These calculated values have been blurred a little, so none is exact

4H-SiC, vacancy of Si next to interstitial H
functional: approximate HSE06
remark: v_Si–H_i can rearrange into a lower defect; v_Si can rearrange into a lower defect
fixed-charge binding energy (q = -3): 3.75 eV